Crystal & Symmetry & Case & Functional & Remark & Result \\
\hline
a-SiO2 covered by Ir3Ta & - & - & ML-DFT (r2SCAN) & a learned potential made the glass; this method failed a lab check & metal gate effective work function 4.56 eV \\
CsTa2O5F & #119 & - & ML-DFT (r2SCAN) & - & B_0 134 GPa \\
Mg3CdTeSe3 & #8 & - & ML-r2SCAN+rVV10 & - & estimated bandgap 2.34 eV \\
PrZn2 & Imma & (011) surface & ML-DFT (r2SCAN) & - & WF 2.85 eV \\
amorphous Ta0.8Si0.2O2 on GaAs & - & - & ML-r2SCAN with hybrid band edges & a learned potential made the glass; this method failed a lab check & barrier height for electrons going from GaAs to Ta0.8Si0.2O2 1.31 eV \\
amorphous Si14.3Ge11.8Ga8.7O65.2 & - & - & ML-r2SCAN+rVV10 & a learned potential made the glass & energy of formation -2.28 eV per atom \\
Ca5Nb2 & #15 & (110) surface & ML-DFT (r2SCAN) & - & γ_surf 0.66 J/m² \\
Tl2AuI & #225 & (111) surface & ML-DFT (r2SCAN) & - & IP 4.89 eV \\